Surrogate-model predictions

{"compound": "Nb5Te4(100) deposited on PbSe(110)", "method": "ML-estimated r2SCAN+rVV10", "remark": "this method failed a lab check: work of separation", "ideal work of separation (W_sep) [J/m²]": 0.33}